A fitted model's guesses for known or invented materials (not simulated directly).

* SrCoMnN2 in No. 59: ML-r2SCAN meta-GGA plasma frequency 1.62 eV
* BaCa6Ag6 in Immm: ML-r2SCAN meta-GGA plasma frequency 3.32 eV
* BiZr2Se6 in No. 12: ML-r2SCAN+rVV10 plasma frequency 1.96 eV
* SrV3Ir2S8 in No. 67: ML-r2SCAN+rVV10, from the Fermi surface mean plasma frequency 1.17 eV
* Y4CaPd3 in No. 123: ML-r2SCAN meta-GGA plasma frequency 3.97 eV
* YSc2Ru in No. 123: ML-r2SCAN meta-GGA plasma frequency 3.54 eV
* Nd2ThPt2 in No. 58: ML-r2SCAN meta-GGA plasma frequency 2.60 eV
* InFeNi in No. 74: ML-r2SCAN meta-GGA plasma frequency 4.16 eV